Approximate values from a learned model for real and hypothetical materials:

## Hf3Zr2In2Si6Ir6 (Imm2)
ML-DFT (r2SCAN) results
magnetic moment: 0.00 μB/atom

## Ca5MgS6 (C2/m)
ML-r²SCAN+rVV10 shifted to the HSE06 gap results
Abbe coefficient: 21